Estimated by a model fitted to DFT

Cu(100) on top of Ga2AsP(001) [zincblende (100)] by ML-estimated r2SCAN+rVV10 (remark: this method failed a lab check: work of separation) → work of separation 1.95 J/m^2
Pnma CoB(001) on Cmc21 Al4CO4(110) by ML-estimated r2SCAN+rVV10 (remark: this method failed a lab check: work of separation) → work of separation 1.48 J/m^2
I4/mmm La2O2Te(103) on P42/mnm TiO2(100) by ML-estimated r2SCAN+rVV10 → work of separation 1.1 J/m^2
LaRh(010) on top of Ta2Se(001) by ML-estimated r2SCAN+rVV10 → work of separation 0.96 J/m^2